Machine-learning estimates, not calculations

Compound; Method; Remark; Work of separation [J/m²]
Pm-3m ScPt3 (100) on P4/nmm BaHfN2 (001); ML-estimated r2SCAN+rVV10; this method failed a lab check: work of separation; 2.1
P-43m Cu3TaSe4(110) on F-43m BeTe(110); ML-estimated r2SCAN+rVV10; -; 0.62
Fm-3m Ir2P (111) on P-3m1 Ge2Sb2Te5 (0001); ML-estimated r2SCAN+rVV10; this method failed a lab check: work of separation; 1.24
P6_3/mmc Cr2AlC (10-10) on P-3m1 SrZn2As2 (10-11); ML-estimated r2SCAN+rVV10; this method failed a lab check: work of separation; 0.97
Fm-3m Ni (111) on Fm-3m ZrB12 (111); ML-estimated r2SCAN+rVV10; -; 5.31
C2/m Y2Si2O7 (110) on P-3m1 Pr2O2S (0001); ML-estimated r2SCAN+rVV10; -; 1.44
I4/mcm Ni2B (101) on Pnma YScO3 (100); ML-estimated r2SCAN+rVV10; this method failed a lab check: work of separation; 1.8
P4/mmm Sr2Nb5O9 (001) on Fm-3m CaS (100); ML-estimated r2SCAN+rVV10; this method failed a lab check: work of separation; 1.62
Y(0001) on CaMoO4(001) (scheelite structure); ML-estimated r2SCAN+rVV10; this method failed a lab check: a work of adhesion's change between two substrates; 2.61
P-6m2 MoP(10-11) on Cmc21 BaMgF4(010); ML-estimated r2SCAN+rVV10; this method failed a lab check: work of separation; 0.81
P4_2/mnm MoO2 (100) on P2/c YTaO4 (001); ML-estimated r2SCAN+rVV10; this method failed a lab check: work of separation; 1.58
I4/m Hf5Te4 (110) on P6/mmm YB2 (11-20); ML-estimated r2SCAN+rVV10; -; 1.65
Cmcm Pd3S (001) on P4/mmm TaRu (111); ML-estimated r2SCAN+rVV10; -; 4.28
P4/mmm CoPt (101) on Pm-3m RbCaF3 (110); ML-estimated r2SCAN+rVV10; this method failed a lab check: work of separation; 0.68
Pm-3m TbHg (100) on P4/mmm NbRu (101); ML-estimated r2SCAN+rVV10; -; 3.23
P6_3/mmc Nb2AlC (10-10) on F-43m AlP (110); ML-estimated r2SCAN+rVV10; this method failed a lab check: work of separation; 1.26
Fm-3m Ir (100) on Fm-3m Rb2S (111); ML-estimated r2SCAN+rVV10; this method failed a lab check: work of separation; 0.55
P63/mmc Co(0001) on P4/nmm BiOI(001); ML-estimated r2SCAN+rVV10; this method failed a lab check: work of separation; 0.55
Pmmn Ag3Sn(100) on Fm-3m TiC(100); ML-estimated r2SCAN+rVV10; -; 1.53
C2/c Ba2ZnO3(001) on P4/nmm PrOCl(001); ML-estimated r2SCAN+rVV10; -; 0.54
orthorhombic perovskite-type LaInO3 (100) covered by Ir (111); ML-estimated r2SCAN+rVV10; this method failed a lab check: a work of adhesion's change between two substrates; 1.77
Pm-3m Ba3SnO (100) on Pm-3m LaSn3 (100); ML-estimated r2SCAN+rVV10; -; 1.42
P6_3/mmc Ti3AlC2 (0001) on I4/mcm Hf2Si (101); ML-estimated r2SCAN+rVV10; -; 3.69
Pm-3m CsBr(110) on C2/m BaBiO3(10-1); ML-estimated r2SCAN+rVV10; -; 0.57
Fm-3m VN (100) on P-3m1 Nd2O2S (0001); ML-estimated r2SCAN+rVV10; this method failed a lab check: work of separation; 1.01
Pmmn RuB2 (110) on Fm-3m Pt (111); ML-estimated r2SCAN+rVV10; -; 4.43
R-3c LaCuO3 (01-12) on I4/mmm Sr4As2O (001); ML-estimated r2SCAN+rVV10; this method failed a lab check: work of separation; 2.25
F-43m InP (100) on R-3m RbHoO2 (0001); ML-estimated r2SCAN+rVV10; -; 0.42
R-3m RbLuO2 (10-14) on Fd-3m Gd2Sn2O7 (110); ML-estimated r2SCAN+rVV10; -; 1.3
Pm-3m YPd3 (110) on Pm-3m SrTl (110); ML-estimated r2SCAN+rVV10; -; 2.83
Im-3m Fe (100) on Pnma Nb2C (100); ML-estimated r2SCAN+rVV10; -; 3.74
Pm-3m LaZn (110) on F-43m YPtSb (110); ML-estimated r2SCAN+rVV10; this method failed a lab check: work of separation; 2.06